According to ML-r2SCAN, the Sr_Y–Y_Sr double antisite in strontium yttrium oxide SrY2O4 (No. 227) (charge: 0) has an energy to exchange two nearby atoms of 0.98 eV.